Machine-learning estimates for known or invented materials (not calculations):

* Ag3F7Tc (Cm): ML-r2SCAN+rVV10 hole effective mass 8.7 m₀